Surrogate-model predictions for materials that may not exist (not calculations)

When non-crystalline Ta$_{2}$O$_{5}$-HfO$_{2}$-Al$_{2}$O$_{3}$ (40 mol% HfO$_{2}$ and 14.4 mol% Al$_{2}$O$_{3}$, balance Ta$_{2}$O$_{5}$) is calculated with ML-r2SCAN with HSE06's shift (remark: a learned potential made the glass; this method failed a lab check), the predicted Tauc gap is 4.83 eV.